Neural-network predictions for materials that may not exist.

ML-r²SCAN predicts that Y3TlN2 (space group P6_3/mmc, #194) has a heat of formation of -1.45 eV atom⁻¹. ML-r²SCAN+U gives Cs2MnO2 (space group C2/c) a me* of 0.47 m0. ML-HSE predicts that amorphous La50Si50 oxynitride with 20% N (remark: a learned potential made the glass) has an estimated band gap Eg including band-tail states of 4.48 eV. an ML model of a learned potential gives amorphous As33Se67 a density ρ of 4.23 g/cm^3.